Machine-learning estimates, not calculations

{"compound": "film of SrCuAs(0001) [P63/mmc] on SrCl2(111) [Fm-3m]", "method": "ML-predicted r2SCAN+rVV10", "work of separation [J m-2]": 0.32}
{"compound": "film of Co2Si(101) [Pnma] on SrF2(111) [Fm-3m]", "method": "ML-predicted r2SCAN+rVV10", "remark": "this method failed a lab check: work of separation", "work of separation [J m-2]": 0.74}
{"compound": "film of SiC(110) [F-43m] on PbS(110) [Fm-3m]", "method": "ML-predicted r2SCAN+rVV10", "work of separation [J m-2]": 1.89}
{"compound": "film of ThIr5(0001) [P6/mmm] on NdHg(111) [Pm-3m]", "method": "ML-predicted r2SCAN+rVV10", "work of separation [J m-2]": 4.54}
{"compound": "film of Ca2V2O7(100) [P-1] on InTaO4(010) [P2/c]", "method": "ML-predicted r2SCAN+rVV10", "work of separation [J m-2]": 1.13}
{"compound": "film of Fe3Si(110) [Fm-3m] on La2TiO5(100) [Pnma]", "method": "ML-predicted r2SCAN+rVV10", "remark": "this method failed a lab check: work of separation", "work of separation [J m-2]": 1.86}
{"compound": "P63/mmc TaS2(0001) on R-3m Ba2NF(01-12)", "method": "ML-predicted r2SCAN+rVV10", "remark": "this method failed a lab check: work of separation", "work of separation [J m-2]": 1.01}
{"compound": "Pm-3m TiRu(110) on I4/mcm Hf2Si(101)", "method": "ML-predicted r2SCAN+rVV10", "work of separation [J m-2]": 3.97}